Estimates from a network trained on simulations for known or invented materials (not first-principles results):

Formula, Symmetry, Theory, ωp [eV]
Ca3PtIn3Sn2, P-62m, ML-r²SCAN, 3.35
Mg3PdGa3Si2, P-62m, ML-r²SCAN, 4.62